Machine-learning estimates, not calculations

CdTe in F-43m, Au interstitial [+1], zinc-blende
functional: ML-predicted HSE06
long-range migration barrier: 0.53 eV

SiGe, ordered as zinc blende (the real alloy is random), interstitial Co atom, q = +1
functional: ML-estimated r2SCAN
rate-limiting migration barrier: 0.56 eV